# ML estimates for materials that may not exist

Compound; Symmetry; Method; Remark; Predicted bandgap energy [eV]
LiPu3Br8; #166; ML-HSE06; -; 0.04
Ca2NdAlO5; #1; ML-DD-r2SCANH; 4f levels left out; 6.74
Mg3HgTe2Se2; #36; ML-HSE06; -; 2.22
PtPbGeO6; #102; ML-HSE06; -; 1.51
Na3Li9Sb4Se16; #19; ML-HSE06; -; 2.41
Mg3NiO4; #31; ML-HSE06; -; 4.44
SrGd2Mg3O6; #164; ML-HSE06; -; 0.06
RuTl7As8P8; #1; ML-HSE06; -; 0.27
LaBeSbO; #166; ML-HSE06; -; 0.93
K2NaTbCl6; #225; ML-HSE06; 4f levels left out; 6.47
SrHfV2O8; #12; ML-HSE06; -; 4.64
Be6PN3; #206; ML-DD-RSH-CAM; -; 2.82
InGa2AsTe2Se; #25; ML-HSE06; -; 1.05
GdAgOS; P4/nmm; ML-DD-RSH-CAM with spin-orbit coupling; -; 2.63
Ba8Y6OF32; R-3; ML-HSE06; -; 7.67
TlCa6Lu2Ta3O18; #87; ML-HSE06; -; 4.28
La2Nb2N3; #12; ML-HSE06; -; 0.00
Y4OsAu; Pnma; ML-HSE06; -; 0.00
La3InO6; #14; ML-HSE06; -; 5.30
Na3Y(PO4)2; #12; ML-GW (G₀W₀@r2SCAN); -; 8.36
C12H11I2N2ORh; #2; ML-HSE06; -; 2.79
HgGaAsTe; R3m; ML-HSE06+D3; -; 0.08
AlVWO7; Pnma; ML-HSE06; -; 4.15
CaCrSn4IO10; P-1; ML-HSE06; -; 2.21